formula & symmetry & method & remark & result \\
\hline
Nb2NC & P63/mmc & ML-PBEsol & - & phonon-limited resistivity at 300 K 20 μΩ cm \\
TeSe3O8 & Ia-3 & ML-HSE06, on the structure from r²SCAN+rVV10 & - & electronic permittivity in HSE06 4.1 \\
β-Al1.25In0.25Ga0.5O3/β-Al1.5In0.25Ga0.25O3 heterojunction, pseudomorphic on β-Ga2O3(−201) & - & an ML model of a dielectric-dependent hybrid with spin–orbit coupling & this method failed a lab check & electron barrier from the first layer into the second 0.2 eV \\
RhAs2O6 & R-3c & ML-r²SCAN & - & bulk modulus 183 GPa \\
Be3Zn5Hg2Te5Se5 & R3m & ML-r²SCAN and r²SCAN+rVV10 & - & static dielectric constant 11 \\
Bi(01-12) contact to single-layer HfSe2 & - & ML-r²SCAN+rVV10 & - & unrelaxed work of separation 0.3 J/m² \\
amorphous Si57Ti30Al13 oxide & - & ML-r²SCAN & a learned potential made the glass & predicted gap with tail states 3.2 eV \\
glassy Si33C17N3H47 (ρ = 2.464 g/cm³) & - & ML-r²SCAN+rVV10 & a learned potential made the glass & formation energy 0.1 eV/atom \\